CaSr/amorphous Al2O3 stack / ML-r2SCAN meta-GGA (remark: a learned potential made the glass; this method failed a lab check) / effective work function (EWF): 3.25 eV